Estimated by a model fitted to DFT

With ML-predicted HSE06, we obtain for Lu on Hf's site next to interstitial O in monoclinic HfO2 (P21/c) (remark: shallow levels aren't counted) a charge transition level (+2/+1) below the conduction band minimum of 5.43 eV.
Calculations on a complex of copper at an aluminum site and a vacant aluminum site in alpha-Al2O3 (R-3c) with ML-estimated HSE06 yield a binding energy (Fermi level at the conduction band's bottom) of -1.71 eV.
With ML-predicted HSE06, we obtain for Mo on Ga's site next to interstitial H in β-Ga2O3 (C2/m) a binding energy (positive if they attract) (Mo_Ga(+3) + H_i(+1) → Mo_Ga–H_i(+4)) of -0.99 eV.
With ML-predicted HSE06, we obtain for the 1NN complex of the Nb-on-Zr substitution with one Ba atom in place of a host Zr atom in monoclinic ZrO2 (remark: shallow levels aren't counted) a -1/-2 thermodynamic level (from VBM) of 4.23 eV.
Calculations on Sb substituting for Be next to the Li_i defect in wurtzite BeO with ML-HSE06 (remark: shallow levels aren't counted) yield a -2/-4 transition level relative to the CBM (downward) of 0.15 eV.
With ML-predicted HSE06, we obtain for Al on B's site next to S on N's site in cubic BN a fixed-charge binding energy (q = -1) of -0.63 eV.
With ML-HSE06, we obtain for W on In's site next to interstitial Cu in bixbyite In2O3 (Ia-3) (remark: shallow levels aren't counted) a depth of the +5/+4 level below the CBM of 2.08 eV.
Calculations on W replacing a Mo atom beside Sc substituting for Mo in 2H-MoS2 with ML-predicted HSE06 (remark: shallow levels aren't counted) yield a -1/-2 level, VBM-referenced of 0.61 eV.